Estimates, from a fitted model

Table. ML-estimated energy gap [electron volts].
Ca₁.₉Co₀.₁FeClO₃ 2.10
SnAl₄C₄ 1.92
GeBr0.8I3.2 2.45
ZnYPS 1.92
Ba2.96Sr0.04Er2P4S16 3.31
K3Ta2InS10.8Se0.2 2.16
Cd₀.₂Mg₀.₈O (P6₃mc, #186) 4.79
Cu2Sn2Ge3Se9 1.23
Cs2AgLuCl1.5Br4.5 4.48
In2S5Sn 1.90
Ba2CsO10Ta3 3.62
Rb₂Ir₀.₉₆Rh₀.₀₄O₃ 0.56
Ba2CuAs2O8 2.88
Sr₀.₂Cd₀.₈Se 1.94
CuAlBaS₃ 2.94
Er₃Mg₀.₂₅Cd₀.₂₅SiS₇ (P6₃, #173) 2.75